Machine-learning estimates for known or invented materials (not calculations):

- CaZrO₃–AgTa₀.₅Nb₀.₅O₃ heterointerface, pseudomorphic on AgTa₀.₂₅Nb₀.₇₅O₃(001): an ML model of a dielectric-dependent hybrid + SOC (remark: this method failed a lab check) conduction band offset (AgTa₀.₅Nb₀.₅O₃ relative to CaZrO₃) -2.41 eV
- K0.5Ag0.5NbO3/K0.5Ag0.5TaO3 on KTa0.75Sb0.25O3(001): an ML model of a dielectric-dependent hybrid + SOC (remark: this method failed a lab check) conduction band offset (K₀.₅Ag₀.₅TaO₃ relative to K₀.₅Ag₀.₅NbO₃) 0.66 eV